According to ML-r2SCAN, the interface between In₃Ru and a-Al₂O₃ (remark: a learned potential made the glass; this method failed a lab check) has an effective metal work function of 3.9 eV. According to ML-r2SCAN, the interface between Fe₃W and a-SiO₂ (remark: a learned potential made the glass; this method failed a lab check) has an effective metal work function of 4.2 eV. At the ML-r2SCAN level, the interface between Pt₃Cu and a-SiO₂ (remark: a learned potential made the glass; this method failed a lab check) shows an effective metal work function of 4.9 eV. According to ML-r2SCAN, the interface between CoRh and a-HfO₂ (remark: a learned potential made the glass; this method failed a lab check) has an effective metal work function of 4.6 eV. According to ML-r2SCAN, the interface between AlSi and a-ZrO₂ (remark: a learned potential made the glass; this method failed a lab check) has an effective metal work function of 3.7 eV. At the ML-r2SCAN level, largely disordered MgOs on amorphous Al2O3 with 4.5 O/nm² between them (remark: a learned potential made the glass; this method failed a lab check) shows an effective metal work function of 3.8 eV. At the ML-r2SCAN level, the interface between CoRh and a-ZrO₂, with 4.5 O/nm² at the interface (remark: a learned potential made the glass; this method failed a lab check) shows an effective metal work function of 5.2 eV. At the ML-r2SCAN level, the interface between largely disordered AlLu and a-HfO₂, with 7 O/nm² at the interface (remark: a learned potential made the glass; this method failed a lab check) shows an effective metal work function of 3.3 eV. According to ML-r2SCAN, SrMg on amorphous Al2O3 (remark: a learned potential made the glass; this method failed a lab check) has an effective metal work function of 3.3 eV. According to ML-r2SCAN, the interface between crystalline WZrN₂ and a-SiO₂ (remark: a learned potential made the glass; this method failed a lab check) has an effective metal work function of 4.4 eV. At the ML-r2SCAN level, the interface between crystalline W₃ZrC₄ and a-HfSiO₄ (remark: a learned potential made the glass; this method failed a lab check) shows an effective metal work function of 4.4 eV. According to ML-r2SCAN, the interface between RuLu and a-Al₂O₃ (remark: a learned potential made the glass; this method failed a lab check) has an effective metal work function of 3.5 eV. According to ML-r2SCAN, CaTc on amorphous HfO2 (remark: a learned potential made the glass; this method failed a lab check) has an effective metal work function of 3.3 eV. According to ML-r2SCAN, the interface between BaCo and a-Al₂O₃ (remark: a learned potential made the glass; this method failed a lab check) has an effective metal work function of 3.2 eV. At the ML-r2SCAN level, the interface between Sn₃Hf and a-ZrO₂, with 7 O/nm² at the interface (remark: a learned potential made the glass; this method failed a lab check) shows an effective metal work function of 4.2 eV. At the ML-r2SCAN level, the interface between Mo₃Sc and a-SiO₂ (remark: a learned potential made the glass; this method failed a lab check) shows an effective metal work function of 3.5 eV.